Compound; Theory; Remark; Ideal work of separation [J/m^2]
CuZn(110) on WO2(111) (tugarinovite structure); ML-r²SCAN+rVV10; this method failed a lab check; 1.40
Ir(111)/O-terminated delafossite-type PtCoO₂(0001) stack; ML-r²SCAN+rVV10; this method failed a lab check; 3.04
Rh(111)/Hf-terminated orthorhombic perovskite-type SrHfO₃(101) stack; ML-r²SCAN+rVV10; this method failed a lab check; 1.65
Pt(001)/C-terminated ζ-Fe2N-type W₂C(110) stack; ML-r²SCAN+rVV10; this method failed a lab check; 3.93
Ir(001) on Ga2O3(0001) (corundum structure); ML-r²SCAN+rVV10; this method failed a lab check; 1.63
Sb(0001)/bismite-type Bi₂O₃(1̄01) stack; ML-r²SCAN+rVV10; this method failed a lab check; 0.29
TiAl(101)/MnP-type IrSi(010) stack; ML-r²SCAN+rVV10; this method failed a lab check; 4.04
Ni(111)/Si-terminated W5Si3-type W₅Si₃(110) stack; ML-r²SCAN+rVV10; this method failed a lab check; 4.00
Pt(001)/Mo-terminated CuAl2-type Mo₂B(001) stack; ML-r²SCAN+rVV10; this method failed a lab check; 5.88
Pb(111)/β-YF3-type YF₃(010) stack; ML-r²SCAN+rVV10; this method failed a lab check; 0.26
Ru(0001)/Sn-terminated 211 MAX-type Zr₂SnC(0001) stack; ML-r²SCAN+rVV10; this method failed a lab check; 3.65
Tl(0001)/S-terminated 211 MAX-type Ti₂SC(0001) stack; ML-r²SCAN+rVV10; this method failed a lab check; 1.13